Machine-learning estimates, not calculations

Within surrogate r²SCAN+rVV10, a film of monoclinic MoTe₂(001) on tetragonal Hf₃Si₂(110) is found to have an ideal work of separation of 2.17 J m⁻².
Within surrogate r²SCAN+rVV10, a film of β-CdUO₄(010) on γ-Ca₂GeO₄(100) is found to have an ideal work of separation of 0.55 J m⁻².
Within surrogate r²SCAN+rVV10, a film of cubic TiN(100) on tetragonal BaO₂(001) (remark: this method failed a lab check: work of separation) is found to have an ideal work of separation of 1.5 J m⁻².
a film of β-Ta₂N(112̄1̄) on orthorhombic CuSe₂(010) was studied in surrogate r²SCAN+rVV10, where its ideal work of separation equals 2.78 J m⁻².
Within surrogate r²SCAN+rVV10, a film of rhombohedral AlF₃(0001) on rhombohedral RbNdSe₂(101̄4) is found to have an ideal work of separation of 0.68 J m⁻².
Within surrogate r²SCAN+rVV10, a film of cubic Fe₃O₄(111) on tetragonal Ba₂ZrO₄(001) (remark: this method failed a lab check: work of separation) is found to have an ideal work of separation of 1.27 J m⁻².
Within surrogate r²SCAN+rVV10, a film of tetragonal Sn(100) on 413 MAX phase AlTi₄N₃(0001) is found to have an ideal work of separation of 3.46 J m⁻².
a film of orthorhombic NiSi(001) on hexagonal Hf₂S(101̄2) was studied in surrogate r²SCAN+rVV10, where its ideal work of separation equals 3.46 J m⁻².
LiCl(001) (rock salt structure) with a CuAu(101) overlayer was studied in surrogate r²SCAN+rVV10 (remark: this method failed a lab check: a work of adhesion's change between two substrates), where its ideal work of separation equals 0.4 J m⁻².
Within surrogate r²SCAN+rVV10, a film of tetragonal TiAl(110) on zinc-blende BN(110) (remark: this method failed a lab check: work of separation) is found to have an ideal work of separation of 1.99 J m⁻².
a film of cubic Ba₃SnO(100) on hexagonal AuSn(0001) was studied in surrogate r²SCAN+rVV10, where its ideal work of separation equals 2.14 J m⁻².
a film of CrB-type TaB(010) on wurtzite-kesterite Ag₂ZnSiS₄(010) was studied in surrogate r²SCAN+rVV10 (remark: this method failed a lab check: work of separation), where its ideal work of separation equals 2.49 J m⁻².